Estimates, from a fitted model

Columns: ML-estimated direct band gap [eV]; ML-estimated Debye temperature [K]
Na0.08Li0.92In2AgSe4 1.80 192
In0.1Ga0.9As 1.38 326
tetragonal In2S2.7Se0.3 (space group I4_1/amd, tetragonal) 2.32 242
Ge0.6Sn0.4S 1.45 243
DyNa6Sb3 1.08 237
Sn0.9966S0.3Te0.7 0.26 194
B0.5Ga1.5O3 5.72 567
LaCN2 3.69 340
AlSr3Na3Ge3Sb6 0.69 214
SnS0.62Se0.38 (space group Pnma) 1.14 207